ZnGeO2 (Pna21), interstitial Ge, in the growth that favours it most; ML-r2SCAN with HSE06 band edges (remark: further charges may be stable); formation energy (EF = Eg/2): 3.04 eV
NbMg2N3 (C2/c, #15), oxygen at the nitrogen position, Δμ at the growth limit of lowest defect ΔHf; ML-r2SCAN with HSE06 band edges (remark: further charges may be stable); formation energy (EF = Eg/2): 0.17 eV
gallium arsenide (F-43m, #216), zinc at the gallium position; an ML model of the study of a defect (r2SCAN, against HSE06's band edges) (remark: further charges may be stable); defect formation energy E_f (EF at midgap, most favorable chemical potentials): -0.19 eV
Ga4Ca3O9 (P-1, #2), hydrogen interstitial, Δμ at the growth limit of lowest defect ΔHf; ML-r2SCAN with HSE06 band edges (remark: further charges may be stable); formation energy (EF = Eg/2): 0.11 eV